# ML estimates for known or invented materials

Task: estimate the ML-r2SCAN+rVV10 result for the ZrSnTe bilayer (remark: this method failed a lab check).
Answer: W_sep 0.465 J m-2

Task: estimate the ML-DFT (r2SCAN) result for Si26.1La3.8Ti2.4Al2.1O65.7 glass (remark: a learned potential made the glass).
Answer: predicted Eg including tail states 3.60 eV

Q: What does an ML model of the study of a defect (r2SCAN+rVV10, against HSE06's band edges) give for interstitial Rh in Ba2Cu2S3 [C2/m] (remark: further charges may be stable)?
A: The defect formation energy for a midgap Fermi level, minimized over the allowed atomic chemical potentials is 1.94 eV.

Q: What does ML-r2SCAN+rVV10 give for Hf2Si(101)/V(100) (remark: this method failed a lab check)?
A: The ideal work of separation is 4.21 J m-2.